Learned estimates of DFT results for materials that may not exist (not simulated directly)

[ML-HSE06 hybrid DFT] Rb3SeF7 in P4/mbm: estimated smallest same-k valence-to-conduction gap with SOC = 5.6 eV
[ML-r2SCAN meta-GGA] ZrTi2Pt in #123: minimum Drude plasma frequency over polarization directions = 3.3 eV
[ML-r2SCAN+rVV10] Pd2Te3 in #166: cell volume per atom = 24 Å³/atom
[ML-r2SCAN meta-GGA] Y2Nb4Mg3O in #115: reflectance at a wavelength of 633 nm = 58 %
[ML-r2SCAN meta-GGA] Zn2InAu6 in #12: Im ε_inter at ħω = 1.25 eV = 29
[ML-r2SCAN+U] CoSn2WO6 in #15: κ_min = 0.80 W/m·K
[ML-r2SCAN+rVV10] C7H5O2Os in #4: estimated volume deformation potential of the minimum direct band gap = 0.2 eV
[ML-r2SCAN + spin-orbit coupling] LiNd(SeO4)2 in R-3: spin splitting of the conduction band = 0 meV
[ML-r2SCAN meta-GGA] Ba4V3Ni in #123: ratio of bulk modulus to shear modulus = 2.0
[ML-r2SCAN meta-GGA] YScSeRu in #99: Poisson ratio (ν) = 0.27
[ML-r2SCAN meta-GGA] Ta3PdIr2 in Cmmm: stiffness coefficient c12 = 176 GPa
[ML-r2SCAN+rVV10] film of SrSnO3(010) on V2O5(001): minimum distance across the interface d_min = 2.3 Å
[ML-r2SCAN+rVV10] CaAl3TeH9 in #10: mass per unit volume = 2.1 g/cc
[ML-r2SCAN meta-GGA] TaTi3Si4(100) in #123: isotropic surface stress f (tensile positive) = 2.1 N/m
[ML-r2SCAN meta-GGA] Tb2Ru3Si5 in #128 (remark: 4f moments left out): maximum magnetic moment on an individual atom = 0.12 μ_B
[ML-r2SCAN with HSE06 band edges] CdS in #225, bromine substituting for sulfur, in the growth that favours it most (remark: further charges may be stable): E_form at the VBM (q = 0) = 0.0 eV